Machine-learning estimates for known or invented materials (not calculations)

cubic MgPd(100) on top of rhombohedral InF3(11-20) | ML-r2SCAN+rVV10 with HSE06 band edges (remark: this method failed a lab check) | n-type Schottky barrier 0.09 eV
cubic BaZrO3(100) covered by trigonal SnS2(0001) | ML-r2SCAN+rVV10 with HSE06 band edges | valence band lineup (film measured from the substrate) -0.95 eV
ScRh3/AlGaSb2(110) contact | ML-r²SCAN | interfacial energy -0.23 J/m²
cubic Si(100) covered by tetragonal Cu2ZnGeS4(001), coincidence cell 4 | ML-r2SCAN+rVV10 with HSE06 band edges | valence band lineup (film measured from the substrate) -0.19 eV